- Ge15O8V14 in Cmc21, neutral V vacancy: ML-r²SCAN vacancy-induced change in total magnetic moment 0.720 Bohr magnetons
- PoPtPb₂O₈ in Cmmm, No. 65, neutral missing O atom: ML-r²SCAN vacancy-induced change in total magnetic moment 0.000 Bohr magnetons
- Mg6C5 in C2/m, neutral C vacancy: ML-r²SCAN vacancy-induced change in total magnetic moment 0.005 Bohr magnetons
- NiBe2N2 in I4/mmm, neutral Be vacancy: ML-r2SCAN+rVV10 vacancy-induced change in total magnetic moment 0.020 Bohr magnetons
- Ta₅Sr₆Se₁₈ in R-3m, No. 166, neutral missing Se atom: ML-r²SCAN vacancy-induced change in total magnetic moment 0.003 Bohr magnetons
- GeTa₂O₆ in P4₂/mnm, No. 136, neutral missing O atom: ML-r²SCAN vacancy-induced change in total magnetic moment 0.005 Bohr magnetons
- Sn₂Au₂Ba in I4/mmm, No. 139, neutral missing Sn atom: ML-r²SCAN vacancy-induced change in total magnetic moment 0.001 Bohr magnetons
- Zr₅CN₄ in R-3m, No. 166, neutral missing N atom: ML-r²SCAN vacancy-induced change in total magnetic moment -0.001 Bohr magnetons
- Pd₃Ba₂Ge in P-6m2, No. 187, neutral missing Pd atom: ML-r2SCAN+rVV10 vacancy-induced change in total magnetic moment 0.003 Bohr magnetons
- CsFeMoTe4 in I-4, neutral Fe vacancy: ML-r2SCAN+rVV10 vacancy-induced change in total magnetic moment 2.397 Bohr magnetons
- Na₄BeGa₃Ti₃O₁₆As in P2₁, No. 4, neutral missing O atom: ML-HSE06 vacancy-induced change in total magnetic moment 0.002 Bohr magnetons
- Ba₃SbBr₃ in Pm-3m, No. 221, neutral missing Br atom: ML-r2SCAN+rVV10 vacancy-induced change in total magnetic moment 0.972 Bohr magnetons
- Ti₂₄GaSc₇La₈ in P-1, No. 2, neutral missing Ti atom: ML-r²SCAN vacancy-induced change in total magnetic moment 1.195 Bohr magnetons
- Pt₄Mg₂LaO₁₀ in Pm, No. 6, neutral missing La atom: ML-r²SCAN vacancy-induced change in total magnetic moment 0.239 Bohr magnetons
- Fe₃Ni₄Ge₇Ir in P6₃/mmc, No. 194, neutral missing Ni atom: ML-r²SCAN vacancy-induced change in total magnetic moment 0.019 Bohr magnetons
- C₁₆H₂₄AgKN₄O₁₂ in I4/m, No. 87, neutral missing O atom: ML-r2SCAN+rVV10 vacancy-induced change in total magnetic moment -0.001 Bohr magnetons